Estimates for ideal, clean interfaces

Task: estimate the surrogate r2SCAN+rVV10 result for a film of TmOI(001) (P4/nmm) on AlGaAs₂(100) (P4̄m2) [zincblende (110)].
Answer: work of separation 0.28 J/m²

Task: estimate the surrogate r2SCAN+rVV10 result for a film of YZn(110) (Pm3̄m) on ThGe(100) (Fm3̄m).
Answer: work of separation 1.87 J/m²